Estimates, from a fitted model

Columns: ML-estimated band-gap energy [electron volts]; ML-estimated thermal conductivity [W/(cm K)]; ML-estimated melting temperature T_m [kelvins]; ML-estimated bulk modulus [GPa]
Nd4IrSe8 (neodymium iridium selenide): 0.8 0.011 1700 81
Ag1.92Cu0.08Se (silver copper selenide): 0.45 0.0027 1100 63
Ba3Sm2(PS4)4: 3.3 0.009 1300 33.9
monoclinic Li3AlO3 (lithium aluminum oxide) (C2/c): 7.2 0.055 1500 89
YAgSe2 (yttrium silver selenide): 1.9 0.010 1400 54
Cd2YInSe5 (cadmium yttrium indium selenide): 1.9 0.011 1300 45.0
RbY0.4Nd0.6P2O7: 6.9 0.013 1500 49.1
Al0.03In0.97As (aluminum indium arsenide): 0.47 0.12 1200 59
NaSc(SO4)2: 6.0 0.031 1100 41.5
Ta4AlO8: 0.76 0.045 2200 217
Gd3Yb2Al3O12 (gadolinium ytterbium aluminum oxide): 4.0 0.042 2300 167
Ce2Te3SeO8: 2.8 0.013 1300 50
GeLa2O7Ru: 1.1 0.027 1800 151
La3AgGeSe7: 2.0 0.0074 1500 56
Na2CdSn2H6S9: 2.7 0.009 660 17.3
cubic Ag0.25Na0.75Cl (silver sodium chloride) (Fm-3m): 4.9 0.014 780 28.0
rhombohedral RbYb0.25Cr0.75Se2 (rubidium ytterbium chromium selenide) (R-3m): 1.0 0.010 1300 41.0
Li6NiGe3Se10: 1.5 0.013 930 35.1
CaZn5Sn3Sb8 (calcium zinc tin antimonide): 0.31 0.012 830 53
Cs2Cd2.85Sr0.15B16O28: 4.7 0.033 1200 61
Sr0.92Ba0.08CrO4 (strontium barium chromium oxide): 2.5 0.029 1400 65
SrSe0.5S0.5: 3.9 0.061 2300 50
LiGaB14 (lithium gallium boride): 1.9 0.20 2000 180
ErAl(BO3)2: 7.4 0.072 1600 185